Compound  Space group  Case  Theory  Remark  Result
cubic BeSe (110) on top of tetragonal ZnGeAs₂ (101), coincidence cell 2  -  -  ML-r2SCAN+rVV10  this method failed a lab check  work of interfacial separation 0.34 J m-2
Cs3Au2O4  C2  (100) surface, from the bulk band edges  ML-r2SCAN+rVV10  -  ionisation energy 2.35 eV
RaLaAuS₃  Cmcm  -  ML-r2SCAN+rVV10  -  conduction-band effective mass 0.68 m0
amorphous Mg53S29Al18 oxide  -  -  ML-r²SCAN  a learned potential made the glass  formation energy per atom -2.81 eV atom⁻¹
Ba₃Sr₂O₉  R3̄c  -  ML-HSE06  -  high-frequency dielectric constant 3.21
a-BYO₃/4H-SiC stack  -  -  ML-r2SCAN with hybrid band edges  a learned potential made the glass; this method failed a lab check  ΔEc (BYO₃ relative to 4H-SiC) 1.36 eV
Sc11Pd4In9  Cmmm  (311) surface  ML-r²SCAN  -  surface energy 1.29 J m-2
Pt₃Te₄/F-terminated diamond (100) interface  -  -  ML-r2SCAN with HSE06 band edges  this method failed a lab check  electron barrier height 1.56 eV
CaMg₃Sc₃GeN₇  I4̄2m  antimony atom occupying a germanium lattice site (SbGe)  ML-r2SCAN with HSE06 band edges  further charges may be stable  (+1/0) defect level above the top of the valence band 2.73 eV
a-SiO₂ covered by LaAu  -  -  ML-r²SCAN  a learned potential made the glass; this method failed a lab check  EWF 3.19 eV
Ca₄FeGe₆Ir₃Pt₁₀  R3̄m  -  ML-r²SCAN  -  elastic shear modulus 58 GPa
NaErO₂  C2/c  magnesium atom occupying an erbium lattice site (MgEr)  ML-r2SCAN with HSE06 band edges  further charges may be stable; 4f levels left out  (0/−1) defect level above the top of the valence band 1.18 eV
Ba2La2CuTi3O12  R-3m  (11-26) surface  ML-r²SCAN  -  ionisation energy 4.87 eV
Cmce P(010) on Imma MgB7(010)  -  -  ML-r2SCAN+rVV10 with HSE06 band edges  -  ΔEv (P relative to MgB₇) 1.06 eV
(101̄4) Ge₃Ir₂S₃ surface  R3̄  from the bulk band edges  ML-r²SCAN  -  ionisation energy 4.71 eV
LaFeCo₂F₉  P1̄  -  ML-r2SCAN+U  -  incompressibility 79 GPa
amorphous Fe–Ni–P alloy (51 at.% Fe, 30 at.% Ni and 19 at.% P)  -  -  ML-r²SCAN  a learned potential made the glass  formation energy per atom -0.15 eV atom⁻¹
RbMgIO₆  P312  -  ML-HSE06  -  estimated E_gap 4.22 eV
Ag (111) contact to monolayer MoSe₂  -  -  ML-r2SCAN+rVV10  -  work of adhesion W_adh for rigid separation 0.71 J m-2
film of cubic RuSi (100) on tetragonal ZnCN₂ (110)  -  -  ML-r2SCAN+rVV10 with HSE06 band edges  -  ΔEv (RuSi relative to ZnCN₂) 1.91 eV
junction between InₓAl₁₋ₓAs (x = 0.8125) and Hg₀.₀₆₂₅Mg₀.₉₃₇₅S₀.₂₅Se₀.₇₅, pseudomorphic on AlAs(001)  -  -  ML-HSE06+SOC  this method failed a lab check  ΔEv (In₀.₈₁₂₅Al₀.₁₈₇₅As relative to Hg₀.₀₆₂₅Mg₀.₉₃₇₅S₀.₂₅Se₀.₇₅) 1.76 eV
film of rock-salt KF (100) on cubic MgTe₂ (110)  -  -  ML-r2SCAN+rVV10 with HSE06 band edges  -  ΔEv (KF relative to MgTe₂) -4.14 eV
Co₃IrSe₈  C2/m  -  ML-r2SCAN+rVV10  -  estimated E_gap 0.00 eV
La4O(O2)3  C2/m  (001) surface  ML-r²SCAN  -  surface energy 0.70 J m-2